Neither calculated nor measured, every value below is a machine-learned model's estimate of what the named method would find. Some random noise has been added.

Density functional theory with ML-predicted HSE puts the interstitial-to-cluster binding energy for the complex formed when the Li_i defect joins a vacancy whose nearest neighbours include three Bi in Si (elemental silicon) (remark: all defects neutral) at 1.0 eV.
The entry for a vacancy of N next to interstitial Co in Si2N2O (Cmc21) records the ML-predicted HSE pairing energy for neutral defects (> 0 is attractive) as 5.6 eV.
ML-predicted r²SCAN puts the segregation energy (negative when the best interface site is more stable than a site inside the semiconductor) for Ge substituting for Si sitting between the Nb3In film and the Si(111) surface (remark: an idealized interface) at 0.01 eV.
Turning to a Cl dopant on a Se site adjacent to a La dopant on a Zn site (Cl_Se–La_Zn) in zinc-blende ZnSe, the ML-predicted HSE pairing energy (neutral defects, energy cost of separating the pair) amounts to 0.4 eV.
Note on Ir(001) on Pd2Si(0001) (Fe2P structure) with Zr impurities at 1.1e15 cm⁻² between them (remark: not checked against measurements): work of separation (relaxed separated slabs minus the joined interface, per unit area, with the impurity on its preferred side) with ML-predicted r²SCAN is about 3.4 J m⁻².
Based on ML-predicted r²SCAN+rVV10, the work of separation (relaxed, with the impurity staying on whichever surface gives the lower energy) for the Pt(001)/Pd-terminated PdCoO2(0001) (delafossite structure) interface with O at a coverage of 1.00 ML (remark: this method has passed no lab check, and failed one on pairs that react) is estimated at about 3.3 J m⁻².
[ML-predicted r²SCAN] The relaxed adhesion energy (work per area to split the interface, minimized over which surface keeps the impurity) for In(101) on Al-terminated LiAlO2(101) (γ-LiAlO2 structure) with 1.11 ML of Cl where the two meet (remark: not checked against measurements) is 0.8 J m⁻².
For the binding energy (positive if they attract) (between neutral defects) for Ni on B's site next to O on As's site in cubic BAs (F-43m), the ML-predicted HSE value is 1.7 eV.
Going by ML-predicted HSE, the binding energy Eb (neutral defects, > 0 is attractive) for Hf on Al's site next to interstitial B in wurtzite AlN (P63mc) should be about 0.4 eV.
In this work, the relaxed work of separation for B-terminated W2B(001) (CuAl2 structure) coated with Ca(111), with a sheet density of 8.1e14 B atoms per cm² at the boundary (remark: this method has passed no lab check, and failed one on pairs that react) at the ML-predicted r²SCAN+rVV10 level is 3.0 J m⁻².
